# Estimates from a network trained on simulations for real and hypothetical materials

With ML-r2SCAN, we obtain for amorphous Co70Si12Ni10Mo8 (remark: a learned potential made the glass; the modulus is about 15% above a fully relaxed glass's) a Young's modulus of 164 GPa.
With ML-r2SCAN+rVV10 with HSE06 band edges, we obtain for Sn(100) on Y2SiO5(001) (X2 oxyorthosilicate structure) an n-type Schottky barrier height of 3.2 eV.
Calculations on Cu3Au(111)/yttrium oxide (110) (bixbyite type) with ML-r2SCAN+rVV10 (remark: this method failed a lab check) yield a separation work of 1.1 J/m².
Calculations on monolayer titanium trisulfide supported on Ti2CCl2 with ML-r2SCAN+rVV10 with HSE06 band edges (remark: this method failed a lab check) yield an n-type Schottky barrier height of 0.3 eV.
With ML-r2SCAN, we obtain for DyRh3O (space group #187) (remark: 4f levels left out) an estimated bandgap energy of 0.0 eV.
Calculations on YRh2Al (space group #166) with ML-r2SCAN yield an estimated bandgap energy of 0.0 eV.
Calculations on a sodium chloride (100)/zinc indium selenide (001) stack, coincidence cell 2 with ML-r2SCAN+rVV10 with HSE06 band edges yield a valence-band offset (NaCl minus ZnIn2Se4) of -2.9 eV.
Calculations on interstitial H in Al2BiSb (space group I-42d) (in the growth that favours it most) with ML-r2SCAN+rVV10 with HSE06 band edges (remark: further charges may be stable) yield a formation energy (EF = Eg/2) of 1.5 eV.
With ML-r2SCAN+rVV10, we obtain for Zn4Se3S (space group P-43m) (temperature: 300) an average lattice thermal conductivity κL at 300 K without isotope scattering (Boltzmann transport equation, r2SCAN) of 18 W/m·K.
With ML-r2SCAN with HSE06 band edges, we obtain for interstitial O in Ba3MgPtO6 (space group R-3c) (remark: further charges may be stable) an ε(−1/0) − Ev of 2.1 eV.
Calculations on a LaLu0.5Al0.5O3/La0.5Bi0.5In0.5Y0.5O3 heterostructure, (001) orientation, at the in-plane lattice constant of La0.5Bi0.5In0.5Y0.5O3 with an ML model of a dielectric-dependent hybrid + spin-orbit coupling (remark: this method failed a lab check) yield a conduction-band offset (La0.5Bi0.5In0.5Y0.5O3 minus LaAl0.5Lu0.5O3) of -1.7 eV.
With an ML model of a dielectric-dependent hybrid + spin-orbit coupling, we obtain for a lanthanum scandate/Ca0.5Ba0.5HfO3 heterostructure, (001) orientation, at the in-plane lattice constant of K0.5Na0.5NbO3 (remark: this method failed a lab check) a valence-band offset (LaScO3 minus Ba0.5Ca0.5HfO3) of 0.5 eV.
Calculations on the interface between largely disordered Hf3Rh and a-Al2O3 with ML-r2SCAN (remark: a learned potential made the glass; this method failed a lab check) yield an effective work function (EWF) of 3.6 eV.
Calculations on NbO(PO4) (space group Cc) with ML-r2SCAN yield a low-frequency dielectric constant of 13.
With ML-r2SCAN, we obtain for Ba8Ge2Si (space group C2/m) an E_form of -0.4 eV per atom.
Calculations on Sc2CoRh (space group #123) with ML-r2SCAN yield an unscreened plasma frequency of 3.8 eV.